In place of calculations or measurements, all entries below give a machine-learned model's estimate of what the named method would yield. Some random noise has been added.

The ML-estimated DFT-r2SCAN data give the work of separation (relaxed, with the impurity staying on whichever surface gives the lower energy) for the TiN(001)-on-B-terminated Ta2B(001) interface carrying C at an areal density of 10.5 nm^-2 (remark: not checked against measurements) as 0.50 J m⁻².
Property: relaxed work of adhesion; system: the Ta(110)/Ni2Si(100) interface with Ti at 0.60 monolayer coverage (remark: not checked against measurements); ML-estimated DFT-r2SCAN value: 4.3 J m⁻².
Result for In(101) in contact with NbB(010) across an interface containing N at a coverage of 0.42 ML (remark: not checked against measurements), ML-estimated DFT-r2SCAN level, work of adhesion (energy per area to part the interface into relaxed surfaces, leaving the impurity where the energy is lower): 1.2 J m⁻².
As for the Ag(111)/W2C(101) boundary decorated with 10.6 Cl atoms per square nanometre (remark: this method has passed no lab check, and failed one on pairs that react), the relaxed work of separation with ML-estimated r²SCAN+rVV10 comes out at 0.84 J m⁻².
The ML-estimated r²SCAN+rVV10 functional places the relaxed separation work (lower of the values for leaving the impurity on the film or on the substrate) for TiN(001) on YTaO4(010) with 8.7e14 Cr atoms per square centimetre between them (remark: this method failed a lab check: a work of adhesion's change between two substrates) at about 1.6 J m⁻².
Estimated work of separation (relaxed, with the impurity staying on whichever surface gives the lower energy) for a film of Sb(0001) on LaGaO3(120) with 1.1e15 atoms/cm² of F at the interface (remark: this method failed a lab check: a work of adhesion's change between two substrates) (ML-estimated r²SCAN+rVV10): about 1.1 J m⁻².
Evaluating the work of adhesion (energy per area to part the interface into relaxed surfaces, leaving the impurity where the energy is lower) for an overlayer of Sr(001) on LaScO3(100) with 10.9 atoms of Cr per square nanometre at the buried interface (remark: this method failed a lab check: a work of adhesion's change between two substrates) with ML-estimated r²SCAN+rVV10 gives 1.0 J m⁻².
Using ML-estimated r²SCAN+rVV10, we find that the separation energy per unit area (after relaxation, impurity kept on the side that minimizes the energy) for In(101) on Nb-terminated Nb2AlC(0001) with Cr impurities at 1.3e15 cm⁻² trapped beneath the film (remark: this method has passed no lab check, and failed one on pairs that react) is 3.0 J m⁻².
The predicted relaxed work of adhesion for an interface holding 1.3e15 atoms/cm² of Cl between Cr(110) and VC(001) (remark: this method has passed no lab check, and failed one on pairs that react), using ML-estimated r²SCAN+rVV10, is 0.6 J m⁻².
Method: ML-estimated DFT-r2SCAN; property: work of adhesion (energy per area to part the interface into relaxed surfaces, leaving the impurity where the energy is lower); structure: Au(111) on B-terminated W2B(001) with 7.6e14 atoms/cm² of Al trapped beneath the film (remark: not checked against measurements); value: 2.06 J m⁻².
Question: For the Cu3Au(111)/tetragonal zirconia-structured ZrO2(101) interface with C at 0.25 monolayer coverage (remark: not checked against measurements), what is the work of separation in ML-estimated DFT-r2SCAN? Answer: about 0.8 J m⁻².
For TaSi2(11-21) covered first with an amount of F equivalent to 0.60 ML and then with Ag(001) (remark: not checked against measurements), the relaxed work of separation at the ML-estimated DFT-r2SCAN level of theory is about 0.7 J m⁻².
For NiAl(110) on LaScO3(100) with 0.44 ML of S trapped beneath the film (remark: this method failed a lab check: a work of adhesion's change between two substrates), the ML-estimated r²SCAN+rVV10 relaxed work of separation (impurity left on the energetically preferred surface) is 1.00 J m⁻².
Turning to an interface holding 11.0 O atoms per square nanometre between Re(0001) and rutile-structured TiO2(101) (remark: not checked against measurements), the ML-estimated DFT-r2SCAN relaxed work of adhesion amounts to about 0.1 J m⁻².
